crystal, symmetry, theory, formation energy [eV/atom]
Zr₆PtZn₅, Immm, ML-r²SCAN, -0.43